| Crystal | Symmetry | System | Theory | Remark | Result |
|---|---|---|---|---|---|
| Ta$_4$Ga$_3$TlC$_2$ | P$\bar{6}$m2, No. 187 | (0001)-oriented surface | ML-RPBE | - | RPBE E$_{ad}$(OH) 0.02 eV |
| CsZnInTe3 | Cm | Sr on Cs's site | ML-HSE | further charges may be stable | (+/0) thermodynamic transition level above the valence band edge 1.60 eV |
| LaBiMg$_6$O$_9$ | P$\bar{1}$, No. 2 | - | ML-r²SCAN | - | K$_0$ 116 GPa |
| HfTiRuRh | P4mm, No. 99 | - | ML-r²SCAN | - | heat of formation -0.83 eV atom⁻¹ |
| YPaTe$_4$ | R$\bar{3}$m, No. 166 | - | ML-rev-vdW-DF2 | - | predicted band gap E$_g$ 0.32 eV |
| NaSm2OsO6 | P21/c | - | ML-r²SCAN | - | conduction-band effective mass 4.9 m0 |
| K$_2$LiSbBr$_6$ | P3m1, No. 156 | - | ML-r2SCAN+rVV10 | - | predicted band gap E$_g$ 2.83 eV |
| orthorhombic InS(100)/cubic LaP(100) | - | - | ML-r2SCAN+rVV10 with HSE06 band edges | - | valence-band offset (InS minus LaP) -1.94 eV |